Surrogate-model predictions

According to ML-estimated HSE06, C on O's site next to Cu on Zn's site in wurtzite ZnO (P63mc) (remark: shallow levels aren't counted) has a +2/+1 charge-state transition energy above the VBM of 0.92 eV. According to ML-predicted HSE06, Nb on the Hf sublattice adjacent to substitutional In on the Hf site in monoclinic HfO2 (remark: shallow levels aren't counted) has a (0/-1) level measured from the valence band maximum of 4.02 eV. According to surrogate HSE06, the Cd_Ga-Ta_Ga complex in zinc-blende GaP (F-43m) (remark: shallow levels aren't counted) has a 0/-1 thermodynamic level (from VBM) of 1.65 eV. According to ML-predicted HSE06, a La_Ga substitution next to Sc at a Ga site in β-Ga2O3 (C2/m) (remark: shallow levels aren't counted) has a +1/0 thermodynamic level (from VBM) of 0.58 eV. At the ML-HSE06 level, a complex of K on the Zr site and a F interstitial in monoclinic ZrO2 (remark: shallow levels aren't counted) shows a transition level above valence band (0/-2) of 1.28 eV. At the ML-HSE06 level, an extra, interstitial F atom beside F on the Si site in silicon (remark: shallow levels aren't counted) shows a (+1/0) level measured from the valence band maximum of 0.72 eV. According to ML-estimated HSE06, one Ca atom in place of a host Zr atom in the first coordination shell of Ta substituting for Zr in Hf0.5Zr0.5O2 in hafnia's polar orthorhombic form, with Hf and Zr in alternate (001) planes (remark: shallow levels aren't counted) has a -1/-2 level relative to the VBM of 5.03 eV. At the ML-HSE06 level, a nearest-neighbor pair of a Li atom at an interstitial site and an extra, interstitial Cu atom in bulk 2H-MoS2 (remark: shallow levels aren't counted) shows a transition level above valence band (+1/0) of 0.83 eV. At the ML-predicted HSE06 level, S on O's site next to Si on Al's site in θ-Al2O3 (remark: shallow levels aren't counted) shows a +1/-1 level relative to the VBM of 5.91 eV. According to surrogate HSE06, the Na_In-Zr_In complex in bixbyite In2O3 (Ia-3) (remark: shallow levels aren't counted) has a transition level above valence band (+2/+1) of 0.06 eV. At the ML-estimated HSE06 level, a single Sc atom replacing In with a vacant O site as its nearest neighbour in InGaZnO4 (P2/m) (an ordered alloy) (remark: shallow levels aren't counted) shows an energy of the +2/0 transition above the valence band top of 2.64 eV. According to ML-predicted HSE06, O in place of one As atom paired with a Fe interstitial in zinc-blende GaAs (F-43m) (remark: shallow levels aren't counted) has a ε(0/-1) above the valence band maximum of 1.04 eV.